# ML estimates for known or invented materials

FeTl3LiH3I3 (Fdd2) by ML-HSE06 -> high-frequency dielectric constant ε∞ 5.39
ML BiOBr/NiTe2 interface by ML-r²SCAN+rVV10 -> energy per unit area to separate the interface into unrelaxed slabs 0.24 J/m2
CuRb2As (Cmcm) by ML-HSE06 -> high-frequency dielectric constant ε∞ 5.49
GaHg2AgS4 (Pmn2_1), silver on the mercury site (Ag_Hg), growth conditions giving the lowest defect formation energy by ML-r²SCAN with HSE06 band edges (remark: further charges may be stable) -> defect formation energy E^f for a mid-gap Fermi level 0.36 eV
HoBaK2Se3Br (P2_1/m) by ML-HSE06 (remark: 4f levels left out) -> predicted band gap Eg 2.95 eV
Ir8NbTa (Amm2), (111) slab by ML-PBEsol -> work function φ 5.00 eV
Rb3GePSe7 (P-1) by ML-r²SCAN+rVV10 -> bulk elastic modulus 16.3 GPa
Th4Te3SeS4 (R3m) by ML-r²SCAN+rVV10 -> conduction-band effective mass 0.82 m_0
ZnSe/In0.125Ga0.875P (substrate: Ge(110)) by ML-HSE06 + SOC (remark: this method failed a lab check) -> conduction band offset Ec(In0.125Ga0.875P) − Ec(ZnSe) 0.11 eV
VCu2RbS4 (Ama2), vanadium on the copper site by ML-HSE06 (remark: further charges may be stable) -> (+1/0) CTL above the VBM 0.91 eV
Mn2Ba3S6 (I4/mmm), Ba–Mn antisite pair, charge: 0 by ML-r²SCAN+rVV10 -> energy required to interchange two atoms on nearby lattice sites 3.29 eV
Bi4HfTe8 (Pnma), (013) slab by ML-r2SCAN -> valence band maximum below the vacuum level 5.07 eV